Machine-learning estimates, not calculations

ML-HSE06 gives C substituting for O directly beside Fe substituting for Al in α-Al2O3 (remark: shallow levels aren't counted) a +2/+1 thermodynamic level (from VBM) of 2.71 eV.

surrogate HSE06 hybrid DFT gives a phosphorus atom occupying a silicon lattice site next to a vanadium interstitial in 4H-SiC in P6₃mc (remark: shallow levels aren't counted) an E(3+/2+) - E_VBM of 0.8 eV.

estimated HSE06 predicts that As replacing an O atom next to Li replacing a Hf atom in monoclinic HfO2 in P21/c (remark: shallow levels aren't counted) has a +6/+4 level, VBM-referenced of 0.72 eV.

estimated HSE06 gives Ta on Ti's site next to Y on Ti's site in anatase TiO2 in I41/amd a binding energy (positive if they attract) (Ta_Ti(+1) + Y_Ti(0) → Ta_Ti–Y_Ti(+1)) of -0.03 eV.

ML-predicted HSE06 gives rhenium substituting for carbon next to tin on the carbon site in cubic diamond (C) a fixed-charge binding energy (q = -1) of 0.95 eV.

ML-HSE06 predicts that substitutional Mn on the Al site and the Ga-on-N substitution on neighbouring sites in wurtzite AlN has a binding energy (Fermi level at mid-gap) of 1.45 eV.

ML-estimated HSE06 gives the 1NN complex of a single K interstitial with Be substituting for Ga in β-Ga2O3 a binding energy (positive if they attract) (Be_Ga(0) + K_i(+1) → Be_Ga–K_i(+1)) of 0.54 eV.

ML-predicted r2SCAN gives the interstitial Sc atom, q = +3 in ZrO2 in P21/c (monoclinic) a hopping barrier for long-range diffusion of 2.34 eV.